Estimates for ideal, clean interfaces

| Compound | Theory | Remark | Work of separation [J/m²] |
|---|---|---|---|
| P6₃mc Ru₇B₃(0001) on Imm2 Cu₂SnTe₃(101) | ML-predicted r2SCAN+rVV10 | - | 2.85 |
| C2/m TaSb₂(201̄) on Fm3̄m KCl(100) | ML-predicted r2SCAN+rVV10 | this method failed a lab check: work of separation | 0.22 |
| P-4m2 CdZnTe2(112) [zincblende (110)] on P42/nmc ZrO2(100) | ML-predicted r2SCAN+rVV10 | - | 0.55 |
| P4/mmm NbRu(110) on Cmcm Nb2B3(111) | ML-predicted r2SCAN+rVV10 | - | 4.43 |
| P6₃/mcm Ta₅N₆(0001) on Fm3̄m Pb(100) | ML-predicted r2SCAN+rVV10 | - | 1.95 |
| Pm3̄n Mo₃Ga(110) on P4₂/nmc HfO₂(100) | ML-predicted r2SCAN+rVV10 | this method failed a lab check: work of separation | 2.17 |
| Pm3̄m YZn(110) on Pm3̄m YB₆(110) | ML-predicted r2SCAN+rVV10 | - | 3 |
| Pm-3m TiTc(100) on Pm-3m CuAu3(100) | ML-predicted r2SCAN+rVV10 | - | 3.65 |
| Fm3̄m YSb(100) on F4̄3m BP(100) | ML-predicted r2SCAN+rVV10 | this method failed a lab check: work of separation | 1.95 |
| Cu3Au(111) on Na2O(111) (antifluorite structure) | ML-predicted r2SCAN+rVV10 | this method failed a lab check: a work of adhesion's change between two substrates | 0.61 |
| Y(0001) on Si-ended W5Si3(110) (W5Si3 structure) | ML-predicted r2SCAN+rVV10 | this method has passed no lab check, and failed one on pairs that react | 3.09 |
| P6₃mc BeO(101̄0) on Fm3̄m SrS(100) | ML-predicted r2SCAN+rVV10 | - | 1.21 |